Output of a DFT surrogate for possibly hypothetical materials (not first-principles results):

1. LaScMn2Si2 (Pnma): ML-PBEsol intrinsic resistivity at 300 K 220 μΩ cm
2. GaSb/In0.125Al0.1875Ga0.6875Sb heterojunction, coherently strained to (001)-oriented InAs0.125P0.875: ML-HSE06+SOC (remark: this method failed a lab check) valence band offset (first layer relative to the second layer) 0.03 eV
3. CaGeO3 (C2/c), (110) surface: ML-r2SCAN+U ionization potential (IP) 6.80 eV
4. trigonal Ba2HOBr (P3m1): ML-r2SCAN+rVV10 K_0 36.8 GPa
5. (0001) trigonal Mn4Ni3Ge3PdPt surface (P3m1): ML-r2SCAN surface energy 1.26 J m⁻²
6. orthorhombic Rb6Hf2WSe10 (Pnma), temperature: 300: ML-r2SCAN+rVV10 r2SCAN-BTE orientationally averaged lattice thermal conductivity at 300 K in the isotopically pure limit 0.36 W/(m K)
7. monoclinic Ag5Ga4Ge2 (C2/m): ML-r2SCAN plasma energy ħω_p 5.24 eV
8. In0.6875Al0.125Ga0.1875P/In0.375Ga0.625As0.75Sb0.25 on InP(001): ML-HSE06+SOC (remark: this method failed a lab check) valence band offset (first layer relative to the second layer) -0.68 eV
9. monoclinic TmTiN4 (P2_1), vanadium-for-Ti substitution: an ML model of the study of a defect (r2SCAN, against HSE06's band edges) (remark: further charges may be stable) defect formation energy for a midgap Fermi level, minimized over the allowed atomic chemical potentials 0.36 eV
10. cubic Ba2GaSbO6 (Fm-3m): ML-HSE06 electronic contribution to the dielectric constant 4.19
11. Sn2Co5 (Pbam): ML-r2SCAN K_0 136 GPa
12. (211) A15 Ta3Sb surface: ML-PBEsol workfunction 3.99 eV